Within ML-r²SCAN with HSE06 band edges, an Oᵢ center in BaU₂SeO₉ in P2₁, no. 4 (remark: further charges may be stable) is found to have a transition level ε(0/+1) measured from the VBM of 1.14 eV.